## amorphous Se61Al39 oxide
ML-r²SCAN+rVV10 results
remark: a learned potential made the glass
energy of formation from the elements: -1.80 eV atom⁻¹

## amorphous 62Nb<sub>2</sub>O<sub>5</sub>·23K<sub>2</sub>O·15B<sub>2</sub>O<sub>3</sub>
ML-r²SCAN+rVV10 results
remark: a learned potential made the glass
energy of formation from the elements: -2.74 eV atom⁻¹

## amorphous Sn80In13Mg7 oxide
ML-r²SCAN+rVV10 results
remark: a learned potential made the glass
energy of formation from the elements: -1.81 eV atom⁻¹

## a-Y<sub>11</sub>Nb<sub>9</sub>B<sub>80</sub>
ML-r²SCAN results
remark: a learned potential made the glass
energy of formation from the elements: -0.29 eV atom⁻¹

## a-Lu<sub>17</sub>C<sub>78</sub>N<sub>5</sub> (mass density 2.896 g cm⁻³)
ML-r²SCAN+rVV10 results
remark: a learned potential made the glass
energy of formation from the elements: 0.17 eV atom⁻¹

## a-Zn<sub>19</sub>Ni<sub>16</sub>Zr<sub>13</sub>Si<sub>52</sub>
ML-r²SCAN results
remark: a learned potential made the glass
energy of formation from the elements: -0.18 eV atom⁻¹

## a-Mo<sub>7</sub>B<sub>14</sub>P<sub>79</sub>
ML-r²SCAN results
remark: a learned potential made the glass
energy of formation from the elements: -0.09 eV atom⁻¹

## amorphous Si75H13N3Ga9 at 2.205 g/cm³
ML-r²SCAN+rVV10 results
remark: a learned potential made the glass
energy of formation from the elements: 0.18 eV atom⁻¹

## amorphous 46.7Ga<sub>2</sub>O<sub>3</sub>·20Nb<sub>2</sub>O<sub>5</sub>·33.3MgO
ML-r²SCAN+rVV10 results
remark: a learned potential made the glass
energy of formation from the elements: -2.42 eV atom⁻¹

## a-Fe<sub>37</sub>W<sub>15</sub>Ta<sub>8</sub>B<sub>40</sub>
ML-r²SCAN results
remark: a learned potential made the glass
energy of formation from the elements: -0.03 eV atom⁻¹

## amorphous 63HfO<sub>2</sub>·21.2Al<sub>2</sub>O<sub>3</sub>·15.8Sc<sub>2</sub>O<sub>3</sub>
ML-r²SCAN+rVV10 results
remark: a learned potential made the glass
energy of formation from the elements: -3.61 eV atom⁻¹

## amorphous Sb62Sn20Ga18 oxide
ML-r²SCAN+rVV10 results
remark: a learned potential made the glass
energy of formation from the elements: -1.61 eV atom⁻¹